# Values estimated by a neural network (not calculations)

an ML model of the study of adsorption in HSE06 (starting from r2SCAN's structures) run on orthorhombic Si₂FN (#63), (010) surface finished: sulfur adsorption energy calculated with the HSE06 hybrid functional = 0.38 eV
ML-r2SCAN meta-GGA run on tetragonal Ni₂SrP₄ (#139), (101) surface finished: work function = 3.06 eV
ML-HSE06 hybrid DFT run on cubic SnNiHf (#216), Sb_Sn (remark: further charges may be stable) finished: (+/0) CTL above the VBM = 0.47 eV
ML-r2SCANh run on monoclinic Bi₃Y₁₂PO₂₈ (#12) (remark: without LO-TO splitting) finished: ω_max(Γ) = 854 cm^-1
ML-r2SCAN with hybrid band edges run on GaAs–a-Al₀.₅Ta₀.₅O₁.₄₅N₀.₃₆ interface (remark: a learned potential made the glass; this method failed a lab check) finished: ΔEc (barrier for electrons) = 1.20 eV
ML-HSE06 hybrid DFT run on rhombohedral TeO₃ (#167), N_Te (remark: further charges may be stable) finished: acceptor ionization energy (0/-) = 1.97 eV
ML-HSE06 hybrid DFT run on triclinic Ni₄GeP₄Se₆S₉ (#1) finished: estimated band-gap energy = 1.98 eV
ML-r2SCAN with HSE06 band edges run on YRh5 on CdZnTe2(001) (remark: this method failed a lab check) finished: Ec − EF at the interface = 0.56 eV
ML-r2SCAN+rVV10 run on melt-quenched amorphous titanium strontium oxide (Ti₀.₆₉Sr₀.₃₁O₁.₆₉) (remark: a learned potential made the glass) finished: formation energy per atom = -3.38 eV per atom
ML-HSE06 hybrid DFT run on SrZrO3 (Pm-3m), (110) surface, from the bulk band edges finished: VBM depth below vacuum = 6.93 eV
ML-r2SCAN meta-GGA run on monoclinic Be₂MgCa₆AsN₂ (#8) finished: rigidity modulus = 20.9 GPa
ML-DFT (PBEsol) run on tetragonal Fe₁₆MgB₇ (#107) finished: electron-phonon resistivity at 300 K = 49 μΩ-cm
ML-r2SCAN+rVV10 with HSE06 band edges run on Bi (0001)/monolayer arsenene junction (remark: this method failed a lab check) finished: Ec − EF at the interface = 0.52 eV
ML-r2SCAN+rVV10 with HSE06 band edges run on Pb (001) deposited on TiO₂ (110) (rutile type) finished: Ec − EF at the interface = 0.52 eV
ML-r2SCAN+rVV10 with HSE06 band edges run on NaCl (100)/SnO₂ (100) stack finished: VBM of the film relative to the substrate = 0.50 eV
ML-r2SCAN+rVV10 run on monoclinic SbN₂Se₂ (#12) finished: estimated band-gap energy = 0.00 eV
ML-r2SCAN meta-GGA run on crystalline Ti₃LaN₄ deposited on a-Al₂O₃ (remark: a learned potential made the glass; this method failed a lab check) finished: effective work function of the metal on the dielectric = 3.23 eV
ML-HSE06 + SOC run on CdSe₁₋ₓTeₓ (x = 0.25)/AlAs₁₋ₓSbₓ (x = 0.4375) heterojunction (substrate: Zn₀.₂₅Cd₀.₇₅Se(001)) (remark: this method failed a lab check) finished: CBM of the second layer relative to the first layer = 0.88 eV
ML-r2SCAN+U run on triclinic PbTa₆Sr₂O₁₈ (#1), (11̄3) surface, from the bulk band edges finished: VBM depth below vacuum = 7.08 eV
ML-HSE06 with spin-orbit coupling where it matters, averaged at 300 K, over all directions run on rhombohedral NaInS (#166), carriers: both finished: average hole effective mass (HSE06) = 0.41 m₀
ML-DD-r2SCANH with spin-orbit coupling run on rhombohedral NaSbO₂ (#166) finished: estimated band-gap energy = 3.19 eV
ML-HSE06 + SOC run on In₀.₈₇₅Ga₀.₁₂₅As₀.₇₅P₀.₂₅/Si₀.₈₇₅Ge₀.₀₃₁₂₅Sn₀.₀₉₃₇₅ heterojunction (substrate: Ge(110)) (remark: this method failed a lab check) finished: CBM of the second layer relative to the first layer = 0.11 eV
ML-r2SCAN with HSE06 band edges run on Mo₂B–AlGaSb₂ (110) interface (remark: this method failed a lab check) finished: Ec − EF at the interface = 0.32 eV
ML-r2SCAN+D3 run on melt-quenched amorphous Te-Ge-Si (29 at.% Ge and 16 at.% Si, balance Te) (remark: a learned potential made the glass) finished: formation energy per atom = 0.06 eV per atom
ML-HSE06 hybrid DFT run on Mg3CdGa8O16 (P2) finished: ion-clamped dielectric constant = 3.56
ML-HSE06 hybrid DFT run on orthorhombic Ba₂PInSe₅ (#36) finished: ion-clamped dielectric constant = 6.77
ML-r2SCAN meta-GGA run on Ba2Ni2Mg (C2/c), neutral Ba vacancy, Ba-rich finished: energy of formation = 1.33 eV
ML-r2SCAN meta-GGA run on tetragonal InYb₂Se (#129), neutral V_Se, Se-rich regime finished: energy of formation = 4.92 eV
ML-r2SCAN with HSE06's shift run on melt-quenched amorphous (Zr₀.₅₅Hf₀.₂₃Si₀.₁₇Ge₀.₀₅)O₂ (remark: a learned potential made the glass; this method failed a lab check) finished: estimated optical gap E_opt from Tauc extrapolation = 5.31 eV
ML-HSE06 + SOC run on AlₓGa₁₋ₓAs (x = 0.25)/GaAs₁₋ₓSbₓ (x = 0.3125) heterojunction (substrate: GaAs(001)) (remark: this method failed a lab check) finished: CBM of the second layer relative to the first layer = -0.11 eV
ML-r2SCAN+rVV10 run on Pb (100)/monolayer WSi₂N₄ junction finished: unrelaxed separation energy per unit area = 0.28 J/m2
ML-r2SCAN meta-GGA run on monoclinic Au₃SnSc₄Hf₄C₄ (#8) finished: plasma energy = 2.61 eV